amorphous Si76Y18Mg6 oxide; ML-r²SCAN (remark: a learned potential made the glass); ΔE_form -3.1 eV atom⁻¹
a-Sr₁₇.₇Al₁₇.₇Si₆.₈O₅₇.₈; ML-r²SCAN (remark: a learned potential made the glass); ΔE_form -3.2 eV atom⁻¹